Read every value below as a machine-learned estimate of what the stated method would give, not as a calculation or measurement. Some random noise has been added.

For the E<sub>bind</sub> for neutral defects (> 0 is attractive) for a nearest-neighbor Sc<sub>Ga</sub>–N<sub>i</sub> pair in CuAu-type In<sub>0.5</sub>Ga<sub>0.5</sub>As (chemically ordered alloy), the ML-predicted hybrid DFT (HSE06) value is about 1.6 eV.
If you need the Eb (positive = bound) for neutral pair from neutral constituents for interstitial Ni next to interstitial W in zinc-blende SiGe (F-43m, an ordered alloy), ML-predicted hybrid DFT (HSE06) gives about 0.50 eV.
The ML-predicted hybrid DFT (HSE06) data give the binding energy (positive if they attract) (between neutral defects) for Si on W's site next to Ti on W's site in 2H-WS2 (P63/mmc) as 0.3 eV.
Checked the ML-predicted r²SCAN+rVV10 work of separation for Y-terminated YB2(11-21) (aluminium diboride type) covered first with hydrogen at a coverage of 0.93 ML and then with Ba(110) (remark: this method has passed no lab check, and failed one on pairs that react) and got 1.23 J/m².
According to ML-predicted hybrid DFT (HSE06), the association energy for neutral defects (> 0 is attractive) for an Ag–Ta defect pair (Ag_i–Ta_i) in HfO2 (hafnium dioxide) (Pca2_1) equals about -0.3 eV.
For a system consisting of the Pd(111)/MoC(10-10) (tungsten carbide type) stack with nitrogen at 7.3 atoms per nm² between the layers (remark: not checked against measurements), the ML-predicted DFT (r2SCAN) relaxed work of separation (impurity left on the energetically preferred surface) is about 2.23 J/m².
Modelling the Ru(0001)/Si-terminated La2SiO5(010) (X1 oxyorthosilicate type) boundary decorated with carbon at a coverage of 0.10 ML (remark: not checked against measurements) with ML-predicted DFT (r2SCAN), one finds that the work of adhesion (energy per area to part the interface into relaxed surfaces, leaving the impurity where the energy is lower) is about 0.78 J/m².
With exchange and correlation described by ML-predicted DFT (r2SCAN), the segregation energy per atom (most stable interface position minus a position inside the semiconductor) for tin on the Si sublattice in the interfacial region of YGe/Si(111) (remark: an idealized interface) is -0.4 eV.
For interstitial Fe next to interstitial vanadium in BN (F-43m), ML-predicted hybrid DFT (HSE06) gives the binding energy (positive if they attract) (between neutral defects) as 2.8 eV.
For the binding energy (positive if they attract) (between neutral defects) of the cobalt–fluorine complex (Co_Zn–F_O) in ZnO, ML-predicted hybrid DFT (HSE06) yields 1.0 eV.
For the scandium–hydrogen complex (Scᵢ–H_O) in anatase titanium(IV) oxide (No. 141), ML-predicted hybrid DFT (HSE06) gives the E_bind (neutral defects, energy cost of separating the pair) as 1.1 eV.
With the ML-predicted hybrid DFT (HSE06) functional, the binding energy for neutral defects (positive = bound) for the Nb–B complex (Nb_Ge–Bᵢ) in α-quartz germanium oxide (P3₁21) works out to about 0.35 eV.
Property: separation energy per unit area (after relaxation, impurity kept on the side that minimizes the energy); system: Au(111) on Mo-terminated Mo2B(001) (CuAl2 type) with chlorine at 0.82 monolayer coverage trapped beneath the film (remark: not checked against measurements); ML-predicted DFT (r2SCAN) value: 0.1 J/m².
